ML estimates for known or invented materials (not simulated directly)

With ML-r²SCAN, we obtain for the (101) bismuth oxytelluride surface (C2/m) an ionization potential of 4.60 eV.

Calculations on the (101) C2 O6 Sn1 surface (P4_2/mnm) with ML-r²SCAN+rVV10 yield an ionization potential of 7.95 eV.

With ML-r²SCAN+rVV10, we obtain for the (01-12) Cd1 I6 Sn2 surface (R-3) an ionization potential of 6.01 eV.

With ML-r²SCAN, we obtain for the (211) surface of Cs3AlF6 (Fm-3m) an ionization potential of 6.27 eV.

Calculations on the (100) H2 Mg1 O4 Pt1 surface (C2/m) with ML-r²SCAN yield an ionization potential of 4.54 eV.

Calculations on the (100) Al2 Hg1 Se4 surface (I-4) with ML-r²SCAN yield an ionization potential of 6.17 eV.

Calculations on the (011) magnesium orthoborate surface (Pnnm) with ML-r²SCAN yield an ionization potential of 6.52 eV.

Calculations on the (118) surface of LiTlZnS2 (I-4m2) with ML-r²SCAN yield an ionization potential of 5.12 eV.

With ML-r²SCAN+rVV10, we obtain for the (10-2) S4 Sb4 surface (P2_1/c) an ionization potential of 5.24 eV.

Calculations on the (100) Ga2 Po1 S4 surface (I4/m) with ML-r²SCAN yield an ionization potential of 6.30 eV.

Calculations on the (10-1) surface of Zr2OSe3 (C2/m) with ML-r²SCAN yield an ionization potential of 6.00 eV.

Calculations on the (100) Mg2 N3 Sb1 surface (C2/m) with ML-r²SCAN+rVV10 yield an ionization potential of 4.69 eV.